{"compound": "BaLaMoNiO6", "space_group": "#1", "system": "at a temperature of 300 K", "method": "ML-r²SCAN+U", "phonon thermal conductivity of the isotopically pure crystal [W m⁻¹ K⁻¹]": 2.97}
{"compound": "Ba14PaSn3Bi3N12", "space_group": "#218", "method": "ML-r²SCAN+rVV10", "κL (avg., isotopically pure, 300 K, r2SCAN-BTE) [W m⁻¹ K⁻¹]": 1.09}
{"compound": "V2Ge3O11", "space_group": "#62", "system": "at a temperature of 300 K", "method": "ML-r²SCAN+U", "phonon thermal conductivity of the isotopically pure crystal [W m⁻¹ K⁻¹]": 4.7}
{"compound": "RbHoCdTe3", "space_group": "#63", "system": "at a temperature of 300 K", "method": "ML-r²SCAN+rVV10", "phonon thermal conductivity of the isotopically pure crystal [W m⁻¹ K⁻¹]": 1.00}
{"compound": "Ba6Cu11Bi2S2F36", "space_group": "P-1", "system": "at 300 K", "method": "ML-r²SCAN", "phonon thermal conductivity of the isotopically pure crystal [W m⁻¹ K⁻¹]": 0.86}
{"compound": "Ba4SeBr6O3", "space_group": "#156", "method": "ML-r²SCAN", "κL (avg., isotopically pure, 300 K, r2SCAN-BTE) [W m⁻¹ K⁻¹]": 0.59}
{"compound": "Al2ZrO5", "space_group": "#15", "system": "temperature: 300", "method": "ML-r²SCAN", "κL (avg., isotopically pure, 300 K, r2SCAN-BTE) [W m⁻¹ K⁻¹]": 6.7}
{"compound": "K3Ca3GaP4", "space_group": "P63mc", "system": "at 300 K", "method": "ML-r²SCAN", "phonon thermal conductivity of the isotopically pure crystal [W m⁻¹ K⁻¹]": 1.38}
{"compound": "Sr4SbAsTe", "space_group": "#63", "system": "at a temperature of 300 K", "method": "ML-r²SCAN+rVV10", "phonon thermal conductivity of the isotopically pure crystal [W m⁻¹ K⁻¹]": 1.20}
{"compound": "LiMnVO4", "space_group": "#63", "system": "at a temperature of 300 K", "method": "ML-r²SCAN+U", "phonon thermal conductivity of the isotopically pure crystal [W m⁻¹ K⁻¹]": 6.4}
{"compound": "BaSr2AlO4F", "space_group": "#140", "method": "ML-r²SCAN", "κL (avg., isotopically pure, 300 K, r2SCAN-BTE) [W m⁻¹ K⁻¹]": 3.5}
{"compound": "AlVSbO6", "space_group": "P42nm", "system": "at 300 K", "method": "ML-r²SCAN+U", "phonon thermal conductivity of the isotopically pure crystal [W m⁻¹ K⁻¹]": 20.8}
{"compound": "Cd2In2S5", "space_group": "R3m", "system": "at 300 K", "method": "ML-r²SCAN+rVV10", "phonon thermal conductivity of the isotopically pure crystal [W m⁻¹ K⁻¹]": 2.63}
{"compound": "BaCo2V2O8", "space_group": "#122", "system": "at a temperature of 300 K", "method": "ML-r²SCAN+U", "phonon thermal conductivity of the isotopically pure crystal [W m⁻¹ K⁻¹]": 1.94}
{"compound": "PtSiO4", "space_group": "#12", "system": "temperature: 300", "method": "ML-r²SCAN", "κL (avg., isotopically pure, 300 K, r2SCAN-BTE) [W m⁻¹ K⁻¹]": 73}
{"compound": "KCu2O4", "space_group": "#88", "system": "at a temperature of 300 K", "method": "ML-r²SCAN", "phonon thermal conductivity of the isotopically pure crystal [W m⁻¹ K⁻¹]": 6.1}
{"compound": "LiAg2P3S12", "space_group": "Cc", "system": "temperature: 300", "method": "ML-r²SCAN+rVV10", "κL (avg., isotopically pure, 300 K, r2SCAN-BTE) [W m⁻¹ K⁻¹]": 0.51}
{"compound": "CsBa3YAl3InS11", "space_group": "#9", "system": "at a temperature of 300 K", "method": "ML-r²SCAN+rVV10", "phonon thermal conductivity of the isotopically pure crystal [W m⁻¹ K⁻¹]": 0.65}
{"compound": "Ba3Si6O9P4", "space_group": "#71", "method": "ML-r²SCAN", "κL (avg., isotopically pure, 300 K, r2SCAN-BTE) [W m⁻¹ K⁻¹]": 2.39}
{"compound": "Sr4BeZn3O8", "space_group": "#5", "system": "at a temperature of 300 K", "method": "ML-r²SCAN", "phonon thermal conductivity of the isotopically pure crystal [W m⁻¹ K⁻¹]": 1.97}
{"compound": "Rb2LuGe4O10F", "space_group": "#87", "system": "at a temperature of 300 K", "method": "ML-r²SCAN", "phonon thermal conductivity of the isotopically pure crystal [W m⁻¹ K⁻¹]": 1.65}
{"compound": "Cs4Te2Se3S", "space_group": "Pm", "method": "ML-r²SCAN+rVV10", "κL (avg., isotopically pure, 300 K, r2SCAN-BTE) [W m⁻¹ K⁻¹]": 0.46}
{"compound": "SnSe", "space_group": "#62", "system": "at a temperature of 300 K", "method": "ML-r²SCAN+rVV10", "phonon thermal conductivity of the isotopically pure crystal [W m⁻¹ K⁻¹]": 1.92}
{"compound": "AlGaTeS", "space_group": "#14", "system": "at a temperature of 300 K", "method": "ML-r²SCAN+rVV10", "phonon thermal conductivity of the isotopically pure crystal [W m⁻¹ K⁻¹]": 6.9}